RbBaHgSb [F-43m], Hg migration by the interstitial mechanism, charge: 2, path: the easiest / ML-HSE06 on a learned potential's paths / diffusion barrier 0.3 eV
La3Mg7Al15Ag14 [Imm2] / ML-r2SCAN / estimated bandgap energy 0.0 eV
SrSnxTi1−xO3 (x = 0.5)/KxAg1−xNbO3 (x = 0.5) interface on a (001) La0.5Y0.5Al0.25Lu0.75O3 substrate / an ML model of a dielectric-dependent hybrid + spin-orbit coupling (remark: this method failed a lab check) / barrier height for holes going from the first layer to the second layer -0.7 eV
Zr7Te12S [P-4m2] / ML-r²SCAN+D4 / E_form -1.1 eV/atom
Ru(0001) on Ti-ended Ti2AlN(0001) (211 MAX structure) / ML-r²SCAN+rVV10 (remark: this method failed a lab check) / separation work 6.1 J m⁻²
VRh3/ZnSe (110) interface / ML-r²SCAN with HSE06 band edges (remark: this method failed a lab check) / Schottky barrier Φ_n 0.9 eV
aluminum [P63/mmc], dilute P dopant / ML-r2SCAN / E_sol relative to the pure solute element 0.7 eV
Ag (111)/scheelite-type CaWO4 (001) interface / ML-r²SCAN+rVV10 with HSE06 band edges / Schottky barrier Φ_n 1.1 eV
FeF3 [Pnma], (010) surface, from the bulk band edges / ML-HSE06 / valence band maximum below the vacuum level 11.8 eV
InxGa1−xAs (x = 0.9375)/GaAs1−xSbx (x = 0.5625) interface on a (001) InP substrate / ML-HSE06 + spin-orbit coupling (remark: this method failed a lab check) / barrier height for electrons going from the first layer to the second layer 0.7 eV
BiTa3O9 [R3c], paired Ta-on-Bi and Bi-on-Ta antisites, charge: 0 / ML-r2SCAN / swap energy ΔE_swap for two nearby atoms 2.9 eV
LaMnCu8Si2Pd12 [P1] / ML-r2SCAN / modulus of elasticity in shear 45 GPa
Ru2Si (001) contact to Ag2GeO3 (001) / ML-r²SCAN+rVV10 with HSE06 band edges (remark: this method failed a lab check) / Schottky barrier Φ_n 0.0 eV
Al–Si–Ta–O glass (16.5 at.% Al, 13 at.% Si, 5.6 at.% Ta and 64.9 at.% O) / ML-r2SCAN (remark: a learned potential made the glass) / DC dielectric constant 7.0
YSb (100) contact to BeSiN2 (100) / ML-r²SCAN+rVV10 with HSE06 band edges (remark: this method failed a lab check) / Schottky barrier Φ_n 3.5 eV
SrCN2 (01-12)/ZnGa2O4 (100) stack / ML-r²SCAN+rVV10 (remark: this method failed a lab check) / ideal work of separation (W_sep) 1.4 J m⁻²